# Surrogate-model predictions (not first-principles results)

According to ML-r2SCAN+rVV10, tetragonal Sn(110) deposited on orthorhombic SrHfO3(001) (remark: this method failed a lab check) has a work of separation W_sep of 0.94 J/m². At the ML-r2SCAN+rVV10 level, Cmcm SrSn(010) on P-3m1 La2O3(0001) (remark: this method failed a lab check) shows a work of separation W_sep of 0.61 J/m². At the ML-r2SCAN+rVV10 level, trigonal Sb2Te(0001) deposited on cubic YSb(100) (remark: this method failed a lab check) shows a work of separation W_sep of 0.51 J/m². At the ML-r2SCAN+rVV10 level, hexagonal GaN(10-10) deposited on α-Co2Si(001) (remark: this method failed a lab check) shows a work of separation W_sep of 2.56 J/m². According to ML-r2SCAN+rVV10, α-Ga(111) deposited on cubic BaSnO3(110) (remark: this method failed a lab check) has a work of separation W_sep of 1.52 J/m². According to ML-r2SCAN+rVV10, P63/mmc C(0001) on C2/c Ta2O5(100) (remark: this method failed a lab check) has a work of separation W_sep of 0.31 J/m². According to ML-r2SCAN+rVV10, tetragonal ZnSnP2(110) deposited on tetragonal Zr5Te4(100), lattice match 3 (remark: this method failed a lab check) has a work of separation W_sep of 0.78 J/m². According to ML-r2SCAN+rVV10, rock-salt NbN(100) deposited on hexagonal TaS2(0001) (remark: this method failed a lab check) has a work of separation W_sep of 1.76 J/m². At the ML-r2SCAN+rVV10 level, rhombohedral CaSnF6(01-12) deposited on wurtzite-derived Zn2PN3(100) (remark: this method failed a lab check) shows a work of separation W_sep of 0.79 J/m². At the ML-r2SCAN+rVV10 level, cubic Fe(110) deposited on monoclinic Ir4Si5(10-1) (remark: this method failed a lab check) shows a work of separation W_sep of 3.93 J/m². According to ML-r2SCAN+rVV10, body-centered cubic Ta(110) deposited on cubic Cu3TaS4(110), lattice match 2 (remark: this method failed a lab check) has a work of separation W_sep of 2.65 J/m². According to ML-r2SCAN+rVV10, tetragonal MoO2(101) deposited on orthorhombic Te2SO7(010) (remark: this method failed a lab check) has a work of separation W_sep of 0.60 J/m². At the ML-r2SCAN+rVV10 level, cubic NaCl(100) deposited on chalcopyrite CaGeN2(110), lattice match 2 (remark: this method failed a lab check) shows a work of separation W_sep of 0.49 J/m². According to ML-r2SCAN+rVV10, hexagonal PdTe(10-11) deposited on TaN(10-11) (P-62m) (remark: this method failed a lab check) has a work of separation W_sep of 1.93 J/m². According to ML-r2SCAN+rVV10, Pnma NiSi(111) on Imma Zn2SnO4(001) [spinel (100)] (remark: this method failed a lab check) has a work of separation W_sep of 2.21 J/m². According to ML-r2SCAN+rVV10, β-Ta2N(0001) deposited on monoclinic Hf2Te(001) (remark: this method failed a lab check) has a work of separation W_sep of 2.68 J/m².